These calculated values have been blurred a little, so none is exact.

The approximate r²SCAN result for the highest saddle-point energy for solute jumps of diffusion of the F_O-Va_O complex in monoclinic zirconia (P2₁/c, no. 14, triply positive) (remark: The guest and the vacancy have formal charges of one sign, so they may repel, and be kept together only by the definition) is 0.36 eV.
At the approximate r²SCAN level, the energy of the lowest-lying structure found with net charge +2 and pair distance 3.61 Å, referenced to the closest pair for B on Si's site next to Cl on C's site in 4H-SiC (P63mc) is about 1.8 eV.
Approximate r²SCAN+rVV10 with HSE06 band edges predicts the hole Schottky barrier for tetragonal Ni₃P (110) on top of cuprite Cu₂O (110) (remark: this method failed a lab check: a barrier's change between two metals on one substrate) to be 1.12 eV.
Property: metastable E(0/-1) - E_VBM; system: the As–O complex (As_Si–Oᵢ) in 4H-silicon carbide; approximate r²SCAN value: 0.61 eV.
Using approximate HSE, we find that the binding energy of the complex (positive = bound) for neutral pair from neutral constituents for the C–Ga complex (C_O–Gaᵢ) in beta-gallium oxide is about 3.24 eV.
According to approximate HSE, the binding energy of the complex (positive = bound) for Fermi level in the middle of the gap for La on Sr's site next to Nb on Ti's site in tetragonal SrTiO3 (I4/mcm) (remark: sensitive to the host's soft mode; the perfect host can distort, which the reference lacks) equals -0.15 eV.
Using approximate r²SCAN+rVV10, we find that the work of separation for the Pt (111)/Y₂SiO₅ (1̄11) interface (remark: this method failed a lab check: a work of adhesion's change between two substrates) is about 1.1 J m-2.
Approximate r²SCAN+rVV10 with HSE06 band edges | ferroelectric orthorhombic ZrO₂ (100) with a cubic Lu₂Ti₂O₇ (100) overlayer | Ev(Lu₂Ti₂O₇) - Ev(ZrO₂) | about -1.07 eV
Our approximate r²SCAN+rVV10 with HSE06 band edges estimate of the Ev(Mo₀.₇₅W₀.₂₅S₂) - Ev(BiTeI) for BiTeI on Mo0.75W0.25S2 (remark: this method failed a lab check: barrier for holes) is about 0.30 eV.
With the approximate r²SCAN functional, the metastable E(+2/+1) - E_VBM for the Sn–vacancy complex (Sn_Si–Va_O) in α-quartz silica (remark: Sn_Si–v_O(+2) may not be converged) works out to 0.95 eV.
The approximate r²SCAN (VASP, relaxed) data give the segregation energy relative to the bulk for S for Si in the film (site 12, with 7 Ti as neighbours) at a contact of amorphous Ti0.50Si0.50 on Si, sample 13 as about -2.83 eV.
Our approximate r²SCAN+rVV10 with HSE06 band edges estimate of the Ev(HfSe₂) - Ev(HfSe₃) for a vertical HfSe₃/HfSe₂ heterostructure of monolayers (remark: this method failed a lab check: barrier for holes) is about 0.1 eV.
The approximate HSE result for the binding energy of the complex (positive = bound) for (Si_Hf-Zr_Hf)⁺¹ formed from Si_Hf⁺¹ + Zr_Hf⁰ of Si on Hf's site next to Zr on Hf's site in monoclinic HfO2 (P21/c) is -0.1 eV.
The approximate r²SCAN data give the work of adhesion Wad for rigid separation for Sc₃Fe on amorphous HfO₂ (remark: a learned potential made the glass) as about 3.7 J m-2.
Applied to the F–Ti complex (F_O–Ti_Hf) in ordered Hf₀.₅Zr₀.₅O₂ (Pc, no. 7, ordered arrangement of the alloy atoms), approximate PBE0 gives the binding energy of the complex (positive = bound) for (F_O-Ti_Hf)⁺¹ formed from F_O⁺¹ + Ti_Hf⁰ as -0.1 eV.
